Estimated by a model fitted to DFT

At the surrogate DFT-HSE06 level, the C_i-Li_Ti complex in rutile (titanium dioxide) (remark: shallow levels aren't counted) shows a (1+/1-) defect level above the top of the valence band of 2.49 eV. According to ML-estimated DFT-HSE06, the Cr_i-As_Zn complex in zinc-blende ZnS (remark: shallow levels aren't counted) has a (2+/1+) defect level above the top of the valence band of 1.1 eV. According to surrogate DFT-HSE06, the Hf_Ge-C_Ge complex in Ge (germanium) has an E_bind (EF = Ev + Eg/2, energy released on pairing) of 0.63 eV. At the ML-DFT-HSE06 level, the Li_i-Zn_Ga complex in GaP (gallium phosphide) shows an E_bind (p-type limit, EF = Ev, energy released on pairing) of 0.51 eV. According to ML-DFT-HSE06, the F_O-Ag_In complex in bixbyite indium oxide (space group Ia-3, no. 206) (remark: shallow levels aren't counted) has a (2+/1+) defect level above the top of the valence band of 0.09 eV. At the estimated DFT-HSE06 level, the V_Sn-Ba_Sn complex in rutile tin dioxide (space group P4_2/mnm, no. 136) shows an E_bind ((Ba_Sn–V_Sn)^{×} from Ba_Sn^{×} + V_Sn^{×}, energy released on pairing) of 3.38 eV. At the ML-DFT-HSE06 level, Y on B's site next to interstitial H in cubic BAs (space group F-43m) shows an E_bind (n-type limit, EF = Ec, energy released on pairing) of 0.42 eV. According to ML-estimated DFT-HSE06, the K_i-Re_W complex in 2H-tungsten disulfide (space group P6_3/mmc, no. 194) has an E_bind ((Re_W–K_i)^{••} from Re_W^{•} + K_i^{•}, energy released on pairing) of -0.51 eV. At the ML-predicted DFT-r2SCAN level, B migration by the vacancy mechanism in ZrO2 (space group P42/nmc) (tetragonal, on Zr's site, paired with a vacancy of Zr, charge -5) shows a migration barrier of 2.52 eV. According to surrogate DFT-HSE06, the Zn_C-Mg_C complex in cubic diamond (carbon) has an E_bind (neutral pair from neutral constituents, energy released on pairing) of 6.73 eV. At the ML-estimated DFT-HSE06 level, the Ga_Cu-Al_Cu complex in cubic Cu2O (cuprous oxide) (space group Pn-3m, no. 224) shows an E_bind (neutral pair from neutral constituents, energy released on pairing) of 0.06 eV. At the ML-DFT-HSE06 level, the C_i-Zr_Al complex in AlAs (aluminum arsenide) (remark: shallow levels aren't counted) shows a (0/1-) defect level above the top of the valence band of 1.11 eV.